Machine-learning estimates, not calculations

| Formula | Theory | Remark | W_sep [J/m²] |
|---|---|---|---|
| Al(110) [Fm-3m]/Na3AgO2(011) [Ibam] junction | estimated r2SCAN+rVV10 | this method failed a lab check: work of separation | 1.31 |
| Ag(110) [Fm-3m]/HoAs(100) [Fm-3m] junction | estimated r2SCAN+rVV10 | - | 1.39 |
| P-3m1 SrMg2N2(0001) on P63/mmc GaSe(0001) | estimated r2SCAN+rVV10 | - | 0.53 |
| ScGe(010) [Cmcm]/Cu3NbSe4(110) [P-43m] junction | estimated r2SCAN+rVV10 | this method failed a lab check: work of separation | 1.04 |
| TaSe3(001) [P2_1/m]/Mo3B2(201) [P4/mbm] junction | estimated r2SCAN+rVV10 | - | 1.79 |
| AuI(001) [P4_2/ncm]/Bi2MgO6(100) [P4_2/mnm] junction | estimated r2SCAN+rVV10 | - | 0.31 |
| Al(110) [Fm-3m]/Cs2PtCl6(110) [Fm-3m] junction | estimated r2SCAN+rVV10 | this method failed a lab check: work of separation | 0.46 |
| Ni3Sn4(100) [C2/m]/Pd(110) [Fm-3m] junction | estimated r2SCAN+rVV10 | - | 3.67 |
| PtTe(0001) [R-3m]/ZnSiO3(110) [C2/c] junction | estimated r2SCAN+rVV10 | this method failed a lab check: work of separation | 0.38 |
| Nd2S3(101) [Pnma]/RbNdSe2(10-11) [R-3m] junction | estimated r2SCAN+rVV10 | - | 0.68 |
| ScAlN2(100) [Pmc2_1] [wurtzite (11-20)]/TcP3(100) [Pnma] junction | estimated r2SCAN+rVV10 | - | 2.01 |
| AgMg(110) in contact with Ga2O3(010) (β-gallia structure) | estimated r2SCAN+rVV10 | this method failed a lab check: a work of adhesion's change between two substrates | 2.29 |